Properties predicted by machine learning for known or invented materials (not calculations)

Si(110) with a Ti3SiC2 overlayer, with Sc segregation | ML-r2SCAN | interface energy E_int: -0.13 J/m^2